Formula & Symmetry & Functional & Result \\
\hline
rhombohedral Ba$_2$Rh$_6$GaB & R$\bar{3}$m & ML-r2SCAN & reflectance (λ = 650 nm) 58.6 % \\
monoclinic CaIrO$_4$ & P2$_1$/c & ML-r2SCAN & C$_{13}$ 87 GPa \\
Li2Ge3Mo6Rh4 & Cc & ML-r2SCAN & reflectance (λ = 633 nm) 59.1 % \\
monoclinic Sr$_6$YGa$_6$RhS$_6$O$_{12}$ & P2$_1$ & ML-r2SCAN & Fröhlich α (electrons) 3.9 \\
Y8Sb5As & I-4 & ML-r²SCAN+rVV10 & plasma frequency along the direction where it is lowest 1.58 eV \\
CaNdAl3O7 & Cmm2 & ML-r²SCAN shifted to the HSE06 gap & coefficient of direct absorption for 589 nm light 0.0 per μm \\
ZnPdF4 & R-3 & ML-r²SCAN+U & net spin moment 0.001 Bohr magnetons per atom \\
triclinic Ca$_7$ZrAl$_{14}$ZnO$_{31}$ & P$\bar{1}$ & ML-r2SCAN & ⟨ω$_{ph}$⟩ 431 cm-1 \\
NaLiBaO2 & C2/m & ML-r2SCAN & V/N 15.0 Å³/atom \\
monoclinic Sc$_2$Ni$_3$Cu & P2$_1$/m & ML-r2SCAN & imaginary part of the interband dielectric function at 1 eV 43.1 \\
rhombohedral Mg$_2$Ga$_4$O$_2$S$_5$Cl$_2$ & R3m & ML-r²SCAN+rVV10 shifted to the HSE06 gap & coefficient of direct absorption for 589 nm light 0.0 per μm \\
hexagonal Ni$_6$CrSb$_2$ & P$\bar{6}$2m & ML-r2SCAN & volume magnetization μ$_{0M}$ 0.007 T \\
rhombohedral AlGaS$_3$ & R3m & ML-HSE06 & estimated minimum direct band gap 3.03 eV \\
tetragonal Fe$_2$TaIr & P4/mmm & ML-r2SCAN & imaginary permittivity ε″ at 633 nm 29.1 \\
triclinic PdTeO$_4$ & P$\bar{1}$ & ML-r²SCAN+rVV10 & C$_{33}$ 138 GPa \\
cubic In$_5$Co$_3$ & Im$\bar{3}$m & ML-r2SCAN & elastic modulus (E) 101 GPa \\